NaCa0.5Mg0.5H3 has a room-temperature ML-estimated band gap of 4.68 eV.
Cd0.7Mn0.3Te has a room-temperature ML-estimated band gap of 1.74 eV.
Ca4Ta2O9 has a room-temperature ML-estimated band gap of 4.78 eV.
In4Ge2S3O7 has a room-temperature ML-estimated band gap of 2.32 eV.
Ga2SnGeSe6 has a room-temperature ML-estimated band gap of 1.26 eV.
RbGeS4 has a room-temperature ML-estimated band gap of 2.67 eV.
Na2ZnFe2SnAs4 has a room-temperature ML-estimated band gap of 0.65 eV.
AgBi0.31Y0.69P2S6 has a room-temperature ML-estimated band gap of 2.11 eV.
Hf0.87Sc0.13O1.925 has a room-temperature ML-estimated band gap of 5.48 eV.
Tm3InS6 has a room-temperature ML-estimated band gap of 1.84 eV.
K2Ga2SnS6 (Fdd2, orthorhombic) has a room-temperature ML-estimated band gap of 2.66 eV.
Ag0.65MoNa1.35O4 has a room-temperature ML-estimated band gap of 3.11 eV.